* Ba₂SmSbO₆ (P2₁/c, #14): ML-r2SCAN electron density of states mass 0.56 m_e
* ThGeTe₃ (R3̄, #148): ML-r²SCAN+rVV10 electron density of states mass 1.43 m_e
* PbPt(PO₄)₂ (C2/m, #12): ML-r2SCAN electron density of states mass 2.9 m_e
* Na₂B₂S₇ (C2/c, #15): ML-r2SCAN electron density of states mass 2.55 m_e
* LiLu(HAsO3)2 (I-42d): ML-r²SCAN+U electron density of states mass 2.20 m_e
* CaLaAgTe₂Se (Cmcm, #63): ML-r²SCAN+rVV10 electron density of states mass 0.83 m_e
* MgCdZn₂S₄ (I4̄2m, #121): ML-r²SCAN+rVV10 electron density of states mass 0.220 m_e
* MgZnTe2 (Pna21): ML-r²SCAN+rVV10 electron density of states mass 0.178 m_e
* Cs2CaI2Cl2 (I4/mmm): ML-r²SCAN+rVV10 electron density of states mass 0.63 m_e
* NaCaCoH₆ (F4̄3m, #216): ML-r2SCAN electron density of states mass 1.58 m_e
* HgZnSi2P4 (I-4): ML-r2SCAN electron density of states mass 0.68 m_e
* TlRe₃O₄F₂ (P1̄, #2): ML-r²SCAN+rVV10 electron density of states mass 4.1 m_e